Estimates for ideal, clean interfaces

Compound	Theory	Remark	Work of separation [J/m²]
R-3m MoB2(10-11) on C2/c LaNbO4(010)	surrogate r2SCAN+rVV10	this method failed a lab check: work of separation	1.42
Fm-3m TiC(100) on R-3m KLaS2(10-14)	surrogate r2SCAN+rVV10	this method failed a lab check: work of separation	0.58
hexagonal niobium nitride (10-11) with a TiRu(100) overlayer	surrogate r2SCAN+rVV10	-	4.22
Cmcm ScGe(111) on I-42d CuAlS2(110)	surrogate r2SCAN+rVV10	this method failed a lab check: work of separation	1.18
ditungsten carbide (010) with a lanthanum dihydride (111) overlayer	surrogate r2SCAN+rVV10	-	3.16
P63/mmc Ti2AlC(0001) on I41/amd Mg2NF(101)	surrogate r2SCAN+rVV10	this method failed a lab check: work of separation	1.39
titanium(10-11) with a vanadium aluminum carbide (0001) overlayer	surrogate r2SCAN+rVV10	-	4.87
rubidium hexachlorostannate (100) with a gold(100) overlayer	surrogate r2SCAN+rVV10	this method failed a lab check: work of separation	0.27
RbO(011) with a LaRh2(100) overlayer	surrogate r2SCAN+rVV10	this method failed a lab check: work of separation	0.76
lanthanum oxychloride (001) with a ZrPtGe(101) overlayer	surrogate r2SCAN+rVV10	this method failed a lab check: work of separation	0.62
potassium telluride (110) with a mercuric fluoride (110) overlayer	surrogate r2SCAN+rVV10	-	1.46
I41/a BaMoO4(101) on I4/mmm Rb2HgO2(110)	surrogate r2SCAN+rVV10	-	0.66